According to ML-r2SCAN+U+rVV10, Y2MgCrO6 (P-1) has a hole mass of 6.4 m_e.

According to ML-r2SCAN meta-GGA, NaCuUO3 (Cmcm) has a hole mass of 9.7 m_e.

According to ML-r2SCAN meta-GGA, TlZnAsO$_{4}$ (P2$_{1}$) has a hole mass of 3.9 m_e.

At the ML-r2SCAN+U level, Ni$_{2}$LaPaO$_{6}$ (R3) shows a hole mass of 3.4 m_e.

According to ML-r2SCAN meta-GGA, K$_{2}$CeTi$_{6}$O$_{15}$ (C2/c) has a hole mass of 7.2 m_e.

According to ML-r2SCAN+U, Ag$_{3}$NiF$_{8}$ (P1) has a hole mass of 5.3 m_e.

At the ML-r2SCAN+rVV10 level, Ra$_{3}$SeS$_{2}$ (P-3m1) shows a hole mass of 1.27 m_e.

At the ML-r2SCAN meta-GGA level, CsKCl$_{2}$F$_{8}$ (I-4) shows a hole mass of 20.8 m_e.

At the ML-r2SCAN meta-GGA level, Cs$_{2}$Rb$_{4}$ThTe$_{3}$O$_{14}$ (P-1) shows a hole mass of 11.0 m_e.

According to ML-r2SCAN+rVV10, DyAl$_{3}$Cl$_{12}$ (P1) has a hole mass of 17.7 m_e.

At the ML-r2SCAN meta-GGA level, yttrium orthoniobate (C2/m) shows a hole mass of 4.7 m_e.

According to ML-r2SCAN+rVV10, CsRb2LiBr4 (Cmcm) has a hole mass of 4.9 m_e.